ML estimates for possibly hypothetical materials (not calculations)

Cu(111) on Y2O3(110) (bixbyite structure)
functional: ML-r²SCAN+rVV10 with HSE06 band edges
n-type Schottky barrier: 2.49 eV

LiCl·H2O [Cmcm], O vacancy, in the growth that favours it most
functional: ML-r²SCAN with HSE06 band edges
remark: further charges may be stable
formation energy with the Fermi level at midgap: 1.79 eV

LaHoScAlO6 [P2/c, monoclinic]
functional: ML-r2SCAN meta-GGA
valence-band hole effective mass: 2.23 m0

platinum(111) contact to single-layer tungsten diselenide
functional: ML-r²SCAN+rVV10
unrelaxed work of separation W_sep: 0.94 J m⁻²

TlHoCr2O8 [Pbcn, orthorhombic]
functional: ML-r2SCAN meta-GGA
electron effective mass: 2.9 m0

MnCoGe2 [P63/mmc, hexagonal]
functional: ML-r2SCAN meta-GGA
bulk modulus K: 118 GPa

MgRuSb [P-62m, hexagonal]
functional: ML-r2SCAN meta-GGA
remark: without LO-TO splitting
maximum zone-center phonon frequency (no LO-TO splitting): 291 cm^-1

Se0.83S0.14Sb0.03 glass
functional: ML-r²SCAN with HSE06's shift
remark: a learned potential made the glass; this method failed a lab check
predicted Tauc-plot optical bandgap: 1.47 eV

lanthanum zirconium oxide (La2Zr2O7) [Fd-3m, cubic]
functional: ML-r2SCAN meta-GGA
predicted band gap: 4.50 eV

PbFeO(BO3) [Pnma]
functional: ML-r²SCAN+U
remark: without LO-TO splitting
maximum zone-center phonon frequency (no LO-TO splitting): 1322 cm^-1

HfZn4 [I4/m, tetragonal]
functional: ML-r2SCAN meta-GGA
predicted band gap: 0.00 eV

Rb8Na6HfO9 [Pm-3]
functional: ML-evGW0
predicted band gap: 4.47 eV